Surrogate-model predictions for materials that may not exist (not calculations):

- AgYO2 (space group P63/mmc), Hg on O's site: ML-DD-RSH-CAM (remark: further charges may be stable) (+/0) thermodynamic transition level above the valence band edge 2.65 eV
- CsGa3Te4 (space group Pbam, #55), interstitial H: ML-HSE06 (remark: further charges may be stable) (+/0) thermodynamic transition level above the valence band edge 0.84 eV
- NiF2 (nickel fluoride) (space group P4_2/mnm, #136), Mn substituting for Ni: ML-HSE06 (remark: further charges may be stable) (+/0) thermodynamic transition level above the valence band edge 1.89 eV
- Ba7SiN6 (space group Pbcn, #60), N-site vacancy: ML-r2SCAN with HSE06 band edges (remark: further charges may be stable) (+/0) thermodynamic transition level above the valence band edge 1.81 eV
- Ag2Ga2TeSe3 (space group C2), Sr on Ag's site: ML-r2SCAN+rVV10 with HSE06 band edges (remark: further charges may be stable) (+/0) thermodynamic transition level above the valence band edge 1.34 eV
- K3Th2NpN6 (space group C2/m, #12), N-site vacancy: ML-DD-RSH-CAM (remark: further charges may be stable) (+/0) thermodynamic transition level above the valence band edge 1.63 eV
- cubic indium nitride, Si substituting for N: ML-r2SCAN with HSE06 band edges (remark: further charges may be stable) (+/0) thermodynamic transition level above the valence band edge 0.50 eV
- V2GaAgSe5 (space group Pnnm, #58), Sr substituting for Ag: ML-r2SCAN with HSE06 band edges (remark: further charges may be stable) (+/0) thermodynamic transition level above the valence band edge 1.12 eV